# ML estimates for materials that may not exist (not calculations)

| Formula | Symmetry | Method | Rigidity modulus [GPa] |
|---|---|---|---|
| Cd₂SrF₆ | P4₂/mnm | ML-r2SCAN+U | 17.8 |
| BaYCuSi3 | Fmmm | ML-r2SCAN | 58 |
| ZrY₅As₆ | C2/m | ML-r2SCAN+rVV10 | 62 |
| NpCe₄S₁₀ | P2₁2₁2 | ML-r2SCAN | 39.1 |